Al2LaZn in P4/mmm by ML-r²SCAN => reflectance (550 nm) 67.2 %
In3Pt4Sc in I4/mmm by ML-r²SCAN => reflectance (550 nm) 57.6 %
Sn2Au7Mg in I4/mmm by ML-r²SCAN => reflectance (550 nm) 76.5 %
Ca2Pt3ZnGa4 in P-4m2 by ML-r²SCAN => reflectance (550 nm) 67.3 %
Sn4AlPt2 in R-3m by ML-r²SCAN => reflectance (550 nm) 62.1 %
Ca3Hf15Zr2Ga8Cu8 in P-6m2 by ML-r²SCAN => reflectance (550 nm) 51.2 %
RhTi6Fe4 in Cmcm by ML-r²SCAN => reflectance (550 nm) 55.4 %
GaZnSc in Imma by ML-r²SCAN => reflectance (550 nm) 47.8 %
Ag4TeS5 in I4/m by ML-r²SCAN => reflectance (550 nm) 41.7 %
Pt2Cu3As4 in C2/m by ML-r2SCAN+rVV10 => reflectance (550 nm) 55.9 %
Mn8Ga8Fe3Sb7 in R3m by ML-r²SCAN => reflectance (550 nm) 49.2 %
Sn2Rh7YP2 in Pm-3m by ML-r²SCAN => reflectance (550 nm) 55.2 %
IrCa6Te2 in P-62m by ML-r2SCAN+rVV10 => reflectance (550 nm) 35.3 %
NbTi5Hf2O2 in Cm by ML-r²SCAN => reflectance (550 nm) 55.3 %
U3ScSb5 in P63/mcm by ML-r2SCAN+rVV10 => reflectance (550 nm) 50.2 %
Sc6C2GaSe3 in C2/m by ML-r²SCAN => reflectance (550 nm) 35.1 %